Surrogate-model predictions

The Sc-on-Si substitution in the first coordination shell of Zn occupying one Si site in 4H-SiC was studied in ML-estimated HSE06 (remark: shallow levels aren't counted), where its -2/-3 level relative to the VBM equals 1.85 eV.